Task: estimate the ML-HSE06 result for melt-quenched amorphous Si–Y–O–N (26.6 at.% Si, 9.3 at.% Y, 57.6 at.% O and 6.4 at.% N) (remark: a learned potential made the glass).
Answer: predicted band gap including tail states 5.06 eV

Q: What does ML-r2SCAN give for amorphous Sb68La28Al4 oxynitride with 23% N (remark: a learned potential made the glass)?
A: The predicted band gap including tail states is 2.35 eV.

Q: What does ML-HSE06 give for amorphous As72La14Ti14 oxynitride with 27% N (remark: a learned potential made the glass)?
A: The predicted band gap including tail states is 3.15 eV.

Q: What does ML-r2SCAN+D3 give for amorphous S0.88Si0.12 (remark: a learned potential made the glass)?
A: The predicted band gap excluding tail states is 2.63 eV.